ML estimates for materials that may not exist (not first-principles results).

## cubic FeCo (110) covered by hexagonal V2AlC (0001)
ML-r²SCAN+rVV10 results
remark: this method failed a lab check
work of separation: 5.3 J m⁻²

## Lu2Zr8Pb3C2O5 (P4/mmm)
ML-r²SCAN, quasi-harmonic to first order results
mean linear thermal expansion coefficient at 300 K from r2SCAN: 9 ×10⁻⁶ K⁻¹

## Bi3Te4 in bilayer form
ML-r²SCAN+rVV10 results
remark: this method failed a lab check
work of separation: 0.33 J m⁻²

## Tl2SnTe4 (100) (Pnma)
ML-r²SCAN+rVV10 results
surface energy per unit area: 0.3 J m⁻²

## Y2RuB3 (20-21) (P6/mmm)
ML-DFT-r2SCAN results
vacuum work function: 3.2 eV

## ordered Ce4Sn0.8Ge1.2Bi (I-42d)
ML-r²SCAN+rVV10 results
modulus of rigidity: 33 GPa

## Cu4P (Cccm)
ML-DFT-r2SCAN results
electron-phonon resistivity at 300 K: 15 μΩ-cm

## Ti3Rh5/Si (110), with segregated B
ML-r²SCAN with HSE06 band edges results
remark: this method failed a lab check
Schottky barrier height for electrons: 0.6 eV

## BaAgF5 (P-1)
ML-r²SCAN and r²SCAN+rVV10 results
high-frequency relative permittivity: 3.1

## In0.375Ga0.625As/Zn0.875Mg0.125S heterojunction, pseudomorphic on GaAs(110)
ML-HSE06 with spin–orbit coupling results
remark: this method failed a lab check
band offset VBM(In0.375Ga0.625As) − VBM(Zn0.875Mg0.125S): 1.7 eV

## Ni3Ag (P4/nmm)
ML-r²SCAN, quasi-harmonic to first order results
mean linear thermal expansion coefficient at 300 K from r2SCAN: 14 ×10⁻⁶ K⁻¹

## Cu(NH3)2I (P2_1/c)
ML-r²SCAN and r²SCAN+rVV10 results
static dielectric constant: 5.9

## Zn0.1875Cd0.8125Se/Hg0.1875Cd0.5Mg0.3125Se on ZnTe(001)
ML-HSE06 with spin–orbit coupling results
remark: this method failed a lab check
band offset CBM(Hg0.1875Cd0.5Mg0.3125Se) − CBM(Zn0.1875Cd0.8125Se): 0.0 eV

## In0.125Ga0.875As0.0625Sb0.9375/In0.5625Al0.4375Sb on In0.625Ga0.375Sb(001)
ML-HSE06 with spin–orbit coupling results
remark: this method failed a lab check
band offset VBM(In0.125Ga0.875As0.0625Sb0.9375) − VBM(In0.5625Al0.4375Sb): 0.3 eV

## SrPt3As (P4mm)
ML-DFT-r2SCAN results
formation energy: -0.8 eV atom⁻¹

## amorphous Ge0.37Te0.51Se0.12
ML-r²SCAN+D3 results
remark: a learned potential made the glass
per-atom formation energy: 0.0 eV atom⁻¹

## orthorhombic Sr2SnS4 (010) with a cubic CuCl (110) overlayer
ML-r²SCAN+rVV10 with HSE06 band edges results
band offset VBM(CuCl) − VBM(Sr2SnS4): 1.0 eV

## In0.125Al0.625Ga0.25As0.3125Sb0.6875/InP heterojunction, pseudomorphic on In0.375Al0.625Sb(110)
ML-HSE06 with spin–orbit coupling results
remark: this method failed a lab check
band offset CBM(InP) − CBM(In0.125Al0.625Ga0.25As0.3125Sb0.6875): -0.8 eV

## amorphous Sr0.63Si0.37O1.37
an ML model of a learned potential results
density: 3.9 g/cm3

## a-Al2O3/Y3Fe interface, interfacial oxygen 4.5 nm⁻²
ML-DFT-r2SCAN results
remark: a learned potential made the glass; this method failed a lab check
effective work function of the metal on the dielectric: 3.2 eV

## CaLaBiTeSe8 (P-42m)
ML-DFT-r2SCAN results
unscreened plasma frequency: 4.6 eV

## ScPt/SiGe (001)
ML-r²SCAN with HSE06 band edges results
remark: this method failed a lab check
Schottky barrier height for electrons: 0.4 eV

## amorphous Ni0.72Ta0.28
ML-DFT-r2SCAN results
remark: a learned potential made the glass; the modulus is about 15% above a fully relaxed glass's
modulus of elasticity in tension: 149 GPa

## C12H10Br2HgN2O4 (P-1)
ML-DFT-HSE06 results
high-frequency relative permittivity: 3.1

## Ba (110)/Sn-terminated Zr2SnC (0001) (211 MAX structure) stack
ML-r²SCAN+rVV10 results
remark: this method failed a lab check
work of separation: 1.9 J m⁻²

## Ge2SnS6 (P-3)
ML-r²SCAN+rVV10 results
formation energy: -0.4 eV atom⁻¹

## amorphous SiO2/HfO2 with an oxide layer of 75% Sc and 25% V
ML-DFT-r2SCAN results
remark: a learned potential made the glass; this method failed a lab check; the HfO2 is largely crystalline
threshold-voltage change (ΔVTH): -0.15 V

## a-SiO2/a-HfO2 (oxide layer: 50% Dy + 50% W)
ML-DFT-r2SCAN results
remark: a learned potential made the glass; this method failed a lab check; the HfO2 is largely crystalline
threshold-voltage change (ΔVTH): -0.21 V

## ErAuAl4Ge2 (R-3m)
ML-DFT-r2SCAN results
bulk modulus B: 92 GPa

## GeB4Se7 (Pmn21)
ML-DFT-r2SCAN results
remark: without LO-TO splitting
top zone-centre optical mode: 693 1/cm

## ordered Ba0.5Ca0.5PdLa (P-3m1)
ML-r²SCAN+rVV10 results
modulus of rigidity: 9 GPa

## BeAuTaO6 (C2/c), 300 K
ML-DFT-r2SCAN results
isotope-pure lattice thermal conductivity (LTC): 9 W/(m K)